A fitted model's guesses for materials that may not exist (not first-principles results).

With an ML model of a dielectric-dependent hybrid + spin-orbit coupling, we obtain for the K0.5Ag0.5SbO3/YInO3 heterojunction (substrate: PrScO3(001)) (remark: this method failed a lab check) a valence band offset of K0.5Ag0.5SbO3 with respect to YInO3 of 0.35 eV.

With an ML model of a dielectric-dependent hybrid + spin-orbit coupling, we obtain for Ba0.5Ca0.5Zr0.75Ge0.25O3/BiAl0.5Y0.5O3 on KTaO3(001) (remark: this method failed a lab check) a valence band offset of Ba0.5Ca0.5Zr0.75Ge0.25O3 with respect to BiAl0.5Y0.5O3 of -1.07 eV.

Calculations on the K0.5Na0.5SbO3/KTa0.5Sb0.5O3 heterojunction (substrate: KTaO3(001)) with an ML model of a dielectric-dependent hybrid + spin-orbit coupling (remark: this method failed a lab check) yield a valence band offset of K0.5Na0.5SbO3 with respect to KTa0.5Sb0.5O3 of 0.10 eV.

Calculations on the KTa0.75Sb0.25O3/KTaO3 heterojunction (substrate: LaInO3(001)) with an ML model of a dielectric-dependent hybrid + spin-orbit coupling (remark: this method failed a lab check) yield a valence band offset of KTa0.75Sb0.25O3 with respect to KTaO3 of -0.18 eV.

Calculations on the AgNbO3/YScO3 heterojunction (substrate: KNbO3(001)) with an ML model of a dielectric-dependent hybrid + spin-orbit coupling (remark: this method failed a lab check) yield a valence band offset of AgNbO3 with respect to YScO3 of 0.84 eV.

Calculations on the β-Al1.25In0.25Ga0.5O3/β-(Al0.125Ga0.875)2O3 heterojunction (substrate: β-Al0.25Ga1.75O3(−201)) with an ML model of a dielectric-dependent hybrid + spin-orbit coupling (remark: this method failed a lab check) yield a valence band offset of β-Al1.25In0.25Ga0.5O3 with respect to β-Al0.25Ga1.75O3 of -0.08 eV.

Calculations on the NaNbO3/Ba0.5Pb0.5Sn0.25Ti0.75O3 heterojunction (substrate: AgNbO3(001)) with an ML model of a dielectric-dependent hybrid + spin-orbit coupling (remark: this method failed a lab check) yield a valence band offset of NaNbO3 with respect to Ba0.5Pb0.5Sn0.25Ti0.75O3 of -0.77 eV.

With an ML model of a dielectric-dependent hybrid + spin-orbit coupling, we obtain for the KTaO3/LaAl0.5In0.5O3 heterojunction (substrate: KTaO3(001)) (remark: this method failed a lab check) a valence band offset of KTaO3 with respect to LaAl0.5In0.5O3 of -0.01 eV.

With an ML model of a dielectric-dependent hybrid + spin-orbit coupling, we obtain for the CaZrO3/Na0.5Ag0.5TaO3 heterojunction (substrate: CaZrO3(001)) (remark: this method failed a lab check) a valence band offset of CaZrO3 with respect to Na0.5Ag0.5TaO3 of -0.90 eV.

With an ML model of a dielectric-dependent hybrid + spin-orbit coupling, we obtain for the PbTiO3/BiAl0.25Sc0.75O3 heterojunction (substrate: SrTiO3(001)) (remark: this method failed a lab check) a valence band offset of PbTiO3 with respect to BiAl0.25Sc0.75O3 of 0.17 eV.

Calculations on the β-Al0.75In0.5Ga0.75O3/β-Ga2O3 heterojunction (substrate: β-Al0.5Ga1.5O3(−201)) with an ML model of a dielectric-dependent hybrid + spin-orbit coupling (remark: this method failed a lab check) yield a valence band offset of β-Al0.75In0.5Ga0.75O3 with respect to β-Ga2O3 of 0.34 eV.

Calculations on the Ba0.5Pb0.5Hf0.25Sn0.75O3/La0.5Bi0.5In0.5Y0.5O3 heterojunction (substrate: LaYO3(001)) with an ML model of a dielectric-dependent hybrid + spin-orbit coupling (remark: this method failed a lab check) yield a valence band offset of Ba0.5Pb0.5Hf0.25Sn0.75O3 with respect to La0.5Bi0.5In0.5Y0.5O3 of -0.52 eV.